Estimates, from a fitted model

# ML-estimated high-frequency dielectric constant
Cd₀.₉₆Zn₀.₀₄O | 5.2
Na₀.₁Tl₀.₄GePb₁.₇₅S₄ | 7.8
VI₅ | 6.9
Ba3P2 | 8.8
Sr₂Zn₀.₉₇Ca₀.₀₃SbP | 8.9
FeGe₃TeS₃ | 17.6
ScLiSe₂ | 6.8
RbCo(MoO₄)₂ | 3.60